Estimated by a model fitted to DFT

[ML-r2SCAN+rVV10] I41/amd ThCl4(101) on P42/mnm MgH2(101): work of separation = 0.4 J/m²
[ML-r2SCAN+rVV10] P63/mmc Nb2AlC(0001) on Fd-3m LuIr2(100): work of separation = 5 J/m²
[ML-r2SCAN+rVV10] SmRh(111) covered by PrHg(111): work of separation = 2.7 J/m²
[ML-r2SCAN+rVV10] Ar(100) covered by CaAg(111) (remark: this method failed a lab check: work of separation): work of separation = 0.1 J/m²
[ML-r2SCAN+rVV10] Nb3Sn(100) covered by Sb2Te(0001): work of separation = 2.2 J/m²
[ML-r2SCAN+rVV10] P4/mbm Nb3B2(100) on P63/mmc CuS(0001): work of separation = 4 J/m²
[ML-r2SCAN+rVV10] Fm-3m ErSb(100) on Fd-3m LaRh2(100): work of separation = 2.1 J/m²
[ML-r2SCAN+rVV10] Cr(110) covered by Cr2AlC(10-10): work of separation = 4.1 J/m²
[ML-r2SCAN+rVV10] La2Sn2O7(100) covered by NbAs(001) (remark: this method failed a lab check: work of separation): work of separation = 3.3 J/m²
[ML-r2SCAN+rVV10] P6/mmm TaB2(10-12) on I-42d AgAlSe2(101) (remark: this method failed a lab check: work of separation): work of separation = 2.2 J/m²
[ML-r2SCAN+rVV10] Ba2OTe(001) covered by WC(11-20) (remark: this method failed a lab check: work of separation): work of separation = 1.4 J/m²
[ML-r2SCAN+rVV10] LaMg2(111) covered by HgIn(10-14): work of separation = 2.3 J/m²
[ML-r2SCAN+rVV10] AgBr(111) covered by β-W(111) (remark: this method failed a lab check: work of separation): work of separation = 2.1 J/m²
[ML-r2SCAN+rVV10] CaCd2P2(10-11) covered by SrPd5(10-10) (remark: this method failed a lab check: work of separation): work of separation = 2.4 J/m²
[ML-r2SCAN+rVV10] InOF(011) covered by SiO2(001) [I-42d]: work of separation = 2.3 J/m²
[ML-r2SCAN+rVV10] R-3m Bi4Se3(0001) on Cmcm BaPdS2(110) (remark: this method failed a lab check: work of separation): work of separation = 0.4 J/m²
[ML-r2SCAN+rVV10] TiC(100) covered by Nb5Si3(101): work of separation = 2.8 J/m²
[ML-r2SCAN+rVV10] Rb2HgO2(101) covered by CaI2(0001): work of separation = 0.1 J/m²
[ML-r2SCAN+rVV10] TaNi3(010) covered by YCu5(11-21): work of separation = 4.4 J/m²
[ML-r2SCAN+rVV10] CsCl(110) covered by YB2(10-11) (remark: this method failed a lab check: work of separation): work of separation = 0.5 J/m²
[ML-r2SCAN+rVV10] I4/m Ba2CaWO6(001) on P63/mmc MoTe2(0001): work of separation = 0.4 J/m²
[ML-r2SCAN+rVV10] As2Te3(001) covered by K2MgH4(001): work of separation = 0.3 J/m²
[ML-r2SCAN+rVV10] La(001) in contact with MnP-type NiGe(111) (remark: this method has passed no lab check, and failed one on pairs that react): work of separation = 2.7 J/m²
[ML-r2SCAN+rVV10] VFeSb(100) covered by Au(100) (remark: this method failed a lab check: work of separation): work of separation = 2.7 J/m²